| Formula | Space group | Functional | Static permittivity |
|---|---|---|---|
| Zr2Be6Si2GeRuO18 | P-1 | ML-r2SCAN and HSE06 | 11.3 |
| Th3SiVSe7 | P6_3 | ML-r2SCAN+rVV10 and HSE06 | 17.7 |
| RbCd2AuCl8 | Pban | ML-r2SCAN+D4 | 6.45 |
| Zn2Fe2O5 | Pbcm | ML-r2SCAN+U and HSE06 | 16.9 |
| Sr3AuO6 | P2/m | ML-DFT (r2SCAN) | 13.6 |
| RbZn(CO3)F | Pmc2_1 | ML-r2SCAN and HSE06 | 6.23 |
| CaTi2SnO6 | Pmn2_1 | ML-HSEsol | 62.4 |
| BaGeP2 | I-42d | ML-DFT (r2SCAN) | 19.0 |
| In(TeO3)F | P21/m | ML-DFT (r2SCAN) | 10.2 |
| TiCo3SeO8 | P-4m2 | ML-DFT (r2SCAN) | 13.0 |
| CaMgCdP2 | P3m1 | ML-r2SCAN and HSE06 | 15.5 |
| Ag2Zn3I8 | C2/m | ML-DFT (r2SCAN) | 7.3 |
| BaVTeO6 | P-31c | ML-r2SCAN+U and HSE06 | 12.6 |
| Cs2BaCo(CN)6 | P21/c | ML-DFT (r2SCAN) | 6.51 |
| Ga3P4F3 | Cmc2_1 | ML-HSEsol | 9.9 |
| Ba2LaTaO6 | P1 | ML-DFT (r2SCAN) | 35.2 |
| MgSnAs2 | Cc | ML-r2SCANh | 11.5 |
| Zn2W3O8 | R3m | ML-DFT (r2SCAN) | 13.5 |
| BiPS3 | Pnma | ML-r2SCAN and r2SCAN+rVV10 | 46.5 |
| RhIn3P2Te2 | P-4m2 | ML-r2SCAN and r2SCAN+rVV10 | 16.4 |
| DyAlO3 | P6_3/mmc | ML-r2SCANh | 16.0 |
| Sr3La2O9 | P-1 | ML-r2SCAN and HSE06 | 16.6 |
| SiV2O4S2 | R-3m | ML-r2SCAN+U and HSE06 | 12.6 |
| BiVO4 | I41/a | ML-DFT (r2SCAN) | 66 |